According to an ML model of the study of a defect (r2SCAN, against HSE06's band edges), interstitial H in YIn3O6 in P21/m (remark: further charges may be stable) has an energy of formation of the defect with the Fermi energy at the gap centre, in the growth limit that favours it of -0.27 eV.

At the ML-r2SCAN+rVV10 level, amorphous Ge45Te32Se23 (remark: a learned potential made the glass) shows a ρ of 5.17 g cm⁻³.

According to ML-r²SCAN, a dilute Te impurity in tungsten in No. 229 has a dissolution energy from the elemental solute of 3.34 eV.

At the ML-r²SCAN level, the manganese tantalum oxide Mn3Ta7O20 in No. 65 shows a formation energy from the elements of -2.87 eV per atom.

At the ML-r²SCAN level, amorphous Si55Zn27P18 oxide (remark: a learned potential made the glass) shows a total dielectric constant (electronic + ionic) of 5.35.

According to ML-HSE, Y6SrSi2O14 in P3 has an estimated Eg of 6.06 eV.

According to ML-r2SCAN+rVV10, amorphous 53.8In2O3–25Ta2O5–13.5Al2O3–7.7SnO2 (mol%) (remark: a learned potential made the glass) has a ρ of 6.91 g cm⁻³.

At the ML-r²SCAN level, the barium ruthenium molybdenum oxide BaRuMoO6 in No. 149 (remark: without LO-TO splitting) shows a highest-frequency Γ mode without LO–TO splitting of 725 1/cm.

At the ML-r²SCAN level, a dilute Sb impurity in niobium in No. 229 shows a dissolution energy from the elemental solute of -1.06 eV.

At the ML-r²SCAN level, NaGa2HfSiN5 in Pm shows a B0 of 160 GPa.

At the ML-HSE06 + SOC level, the InAlSb (18.75% In)/In0.0625Al0.8125Ga0.125Sb interface, pseudomorphic on Hg0.25Mg0.75Se(110) (remark: this method failed a lab check) shows a valence band offset ΔEv (positive if lower in In0.0625Al0.8125Ga0.125Sb) of 0.05 eV.

According to ML-r²SCAN, the (Ga_Bi + Bi_Ga) defect complex in GaBi6Ta2 intermetallic in No. 71 (charge: 0) has a defect formation energy E_form of a closely spaced antisite pair of 0.62 eV.

At the ML model of the study of a defect (r2SCAN, against HSE06's band edges) level, Cd on Tl's site in TlCoZrS3 in P21/m (remark: further charges may be stable) shows an energy of formation of the defect with the Fermi energy at the gap centre, in the growth limit that favours it of 0.87 eV.

At the ML-r²SCAN level, Rb3NaBe2H8 in P-3m1 shows an electron band mass of 0.63 m0.

According to ML-r2SCAN+rVV10, Cr(110) on GeO2(0001) (quartz structure) (remark: this method failed a lab check) has an interfacial work of separation of 1.75 J/m^2.

At the ML-r²SCAN level, K3RbSc4O8 in Pbam shows an ε_inf of 3.68.

According to ML-r2SCAN+rVV10 with HSE06 band edges, the I4/mmm SrO2(001)/Pm-3m KZnF3(100) heterojunction has a valence band offset ΔEv (positive if lower in KZnF3) of 1.93 eV.

At the ML-r2SCAN+rVV10 level, Pu2H2IBr3 in No. 156 shows an electron band mass of 21.4 m0.

According to ML-PBEsol + SOC, the iridium lanthanum telluride Ir5La4Te in No. 87 has an electrical resistivity at 300 K of 80 μΩ·cm.

At the ML-r2SCAN+rVV10 level, monolayer InSe on In(001) shows an unrelaxed work of separation W_sep of 0.32 J/m^2.

At the ML-r²SCAN level, the cesium cadmium rhodium fluoride CsCdRhF6 in No. 74 shows an electron band mass of 2.00 m0.

At the ML-r²SCAN level, MoP on Si(001), with N segregated at the interface shows an interface energy of 1.12 J/m^2.

According to an ML model of the study of a defect (r2SCAN, against HSE06's band edges), a Nb-on-Mo substitution in ordered W0.5Mo0.5O3 in No. 38 (remark: further charges may be stable) has an energy of formation of the defect with the Fermi energy at the gap centre, in the growth limit that favours it of 1.94 eV.

According to ML-r2SCAN with HSE06 band edges, C on O's site in Li3Zn2SbO6 in C2/m (remark: further charges may be stable) has an E(+/0) - E_VBM of 2.43 eV.

At the ML-r²SCAN level, the cesium strontium chromium oxide Cs2SrCr2O8 in No. 166 shows a B0 of 37.7 GPa.

At the ML-r²SCAN level, the Mn3Ti/a-SiO2 interface (remark: a learned potential made the glass; this method failed a lab check) shows an effective work function of the metal on the dielectric of 3.94 eV.

According to ML-r2SCAN+rVV10 with HSE06 band edges, the P-3m1 MgCl2(0001)/R-3m CuRhO2(10-14) heterojunction has a valence band offset ΔEv (positive if lower in CuRhO2) of -3.34 eV.

At the ML-r2SCAN+rVV10 level, a (1 0 1)-oriented surface of indium germanide InGe in No. 123 shows an electron work function of 4.19 eV.

At the ML-r²SCAN level, PtTe2 on 3C-SiC(110) shows an interface energy of 1.90 J/m^2.

According to ML-r²SCAN, cesium tetrafluoroborate in No. 62 has an ε_inf of 1.90.

According to ML-r2SCAN+rVV10, the (0 0 1) KYSiS4 surface in No. 4 (from the bulk band edges) has an ionization potential of 4.33 eV.

At the ML-r2SCAN+rVV10 with HSE06 band edges level, Im-3m W(110) on F-43m ZnS(100) (remark: this method failed a lab check) shows a Schottky barrier height for electrons of 1.72 eV.